Properties predicted by machine learning for possibly hypothetical materials (not first-principles results)

When V2RhIr3Zn2 [Imm2] is calculated with ML-DFT (r2SCAN), the heat of formation is -0.48 eV per atom.